{"compound": "Ca₄Am₂Cu₂S₂O₅", "space_group": "No. 38", "method": "ML-DFT (r2SCAN)", "Debye temperature of the mean phonon frequency [K]": 449}
{"compound": "NH₄Ni(HGeO₂)Cl₂", "space_group": "No. 15", "method": "ML-r²SCAN+U+rVV10", "Debye temperature of the mean phonon frequency [K]": 1692}
{"compound": "LaMgAsS", "space_group": "No. 166", "method": "ML-DFT (r2SCAN)", "Debye temperature of the mean phonon frequency [K]": 334}
{"compound": "HfIr", "space_group": "No. 225", "method": "ML-DFT (r2SCAN)", "Debye temperature of the mean phonon frequency [K]": 199}